Machine-learning estimates, not calculations

According to ML-estimated r2SCAN+rVV10, cubic Pd₃Sn(110)/tetragonal ZnSnP₂(110) (remark: this method failed a lab check: work of separation) has an ideal work of separation of 2.31 J/m².
At the ML-estimated r2SCAN+rVV10 level, cubic YPd₃(100)/D0a TaNi₃(001) shows an ideal work of separation of 3.49 J/m².
At the ML-estimated r2SCAN+rVV10 level, rhombohedral Zr₃O(0001)/hexagonal GaS(0001) (remark: this method failed a lab check: work of separation) shows an ideal work of separation of 1.75 J/m².
At the ML-estimated r2SCAN+rVV10 level, fcc Al(110)/cubic ErSb(100) shows an ideal work of separation of 1.05 J/m².
At the ML-estimated r2SCAN+rVV10 level, orthorhombic W₂C(111)/cubic Mo₃Ge(100) shows an ideal work of separation of 4.81 J/m².
According to ML-estimated r2SCAN+rVV10, α-Pa(110)/monoclinic NbAs₂(001) has an ideal work of separation of 4.23 J/m².
According to ML-estimated r2SCAN+rVV10, hexagonal NbN(101̄0)/orthorhombic Pd₃S(001) has an ideal work of separation of 1.86 J/m².
According to ML-estimated r2SCAN+rVV10, rhombohedral Al₆Ge₅(101̄1)/tetragonal Ba₃SiO₅(110) has an ideal work of separation of 1.88 J/m².
According to ML-estimated r2SCAN+rVV10, tetragonal Ta₂Se(001)/tetragonal Sr₂Nb₅O₉(001) has an ideal work of separation of 0.82 J/m².
According to ML-estimated r2SCAN+rVV10, tetragonal MoO₂(100)/thortveitite-type In₂Si₂O₇(010) (remark: this method failed a lab check: work of separation) has an ideal work of separation of 0.55 J/m².
According to ML-estimated r2SCAN+rVV10, Ca(001) bonded to BaF₂(111) (fluorite structure) (remark: this method failed a lab check: a work of adhesion's change between two substrates) has an ideal work of separation of 0.67 J/m².
At the ML-estimated r2SCAN+rVV10 level, hexagonal MgB₂(101̄1)/cubic KZnF₃(100) (remark: this method failed a lab check: work of separation) shows an ideal work of separation of 1.43 J/m².
At the ML-estimated r2SCAN+rVV10 level, hexagonal Dy(101̄0)/B2 VTc(110) shows an ideal work of separation of 3.37 J/m².
At the ML-estimated r2SCAN+rVV10 level, cubic Mo₃Ge(110)/tetragonal Cu₂ZnSiTe₄(110) (remark: this method failed a lab check: work of separation) shows an ideal work of separation of 2.66 J/m².
At the ML-estimated r2SCAN+rVV10 level, chalcopyrite CuAlTe₂(001)/orthorhombic MoO₃(100) shows an ideal work of separation of 0.16 J/m².
At the ML-estimated r2SCAN+rVV10 level, I41/amd Mo2N(001) on Pm-3m VTc(110) shows an ideal work of separation of 4.5 J/m².